This document contains no calculations or measurements, only machine-learned estimates of what each named method would give. Some random noise has been added.

At the ML-predicted hybrid DFT (HSE06) level, the pairing energy (> 0 is attractive) for neutral defects for the Cl–vacancy complex (Cl_i–V_O) in rutile titanium dioxide is 6.04 eV.
For the interstitial binding energy (relative to the existing neutral cluster and a distant neutral interstitial, positive if bound) for the C3V cluster in silicon-I with one F atom in an interstitial position attached, the ML-predicted hybrid DFT (HSE06) value is 3.8 eV.
The ML-predicted r2SCAN+rVV10 data give the relaxed separation work for the W (110)/Pd2Si (0001) stack with F at 3/4 monolayer coverage between the layers (remark: this method has passed no lab check, and failed one on pairs that react) as 1.0 J/m^2.
Note on a defect pair of an interstitial cobalt atom and an interstitial ruthenium atom in zinc-blende GaSb (F$\bar{4}$3m, no. 216): binding energy E$_{b}$ (energy cost of separating the pair) for neutral pair from neutral constituents with ML-predicted hybrid DFT (HSE06) is 1.6 eV.
The value we adopt for the ML-predicted hybrid DFT (HSE06) E_bind (> 0 is attractive) for neutral defects of the complex formed by substitutional bromine on the oxygen site and substitutional phosphorus on the oxygen site in o-HfO2 (Pca21) is 3.09 eV.
Within the ML-predicted r2SCAN+rVV10 approximation, the work of separation (relaxed separated slabs minus the joined interface, per unit area, with the impurity on its preferred side) for the Bi (0001)/Ta2C (01-12) junction incorporating an amount of N equivalent to 3/4 ML (remark: this method has passed no lab check, and failed one on pairs that react) takes the value 1.1 J/m^2.
At the ML-predicted hybrid DFT (HSE06) level, the Eb (neutral pair from neutral constituents, positive if bound) for a Pd_Ge-W_Si pair in zincblende Si0.5Ge0.5 (F-43m, no. 216, ordered alloy) is about 0.41 eV.
The table lists the ML-predicted hybrid DFT (HSE06) vacancy-dopant cluster binding energy (amount by which the neutral cluster lies below all its isolated neutral parts) for the vacancy-centred In2BeV cluster in diamond-cubic Ge (#227) as 2.6 eV.
For an extra S atom between lattice sites where amorphous Al0.6Ti0.4O1.7 meets Si (100) (remark: an idealized interface; a learned potential made the glass), the ML-predicted DFT (r2SCAN) segregation energy (energy change on moving the dopant from inside the semiconductor to its most stable interface site) is -1.6 eV.
